BaSn3O4 (P-3) was studied in ML-HSE, where its ΔEf equals -1.7 eV per atom. a-Ti₀.₈₆La₀.₁₄OxNy (N/(N+O) = 0.11) was studied in ML-r²SCAN (remark: a learned potential made the glass), where its static dielectric constant ε0 equals 32. Within ML-r²SCAN, Ca₂C₃(101̄) surface (#12) is found to have a meta-GGA (r2SCAN) adsorption energy for *F of -1.6 eV. Within ML-r²SCAN, LaAs₃O₉(110) surface (#20) is found to have an E_surf of 0.6 J/m². The (131) surface of Nb2Al (Cmcm) was studied in ML-r²SCAN, where its meta-GGA (r2SCAN) adsorption energy for *O equals -2.7 eV. Within ML-r²SCAN, a neutral O vacancy in CuCoO2 (P42/mmc) (O-rich) is found to have a defect formation enthalpy ΔHf of 3.6 eV. TeSe7O16 (I41/amd) was studied in ML-r²SCAN, where its ΔEf equals -0.6 eV per atom. Within ML-r²SCAN, Al₃₁RuO₄₈ (#14) is found to have a mh* of 25 m0.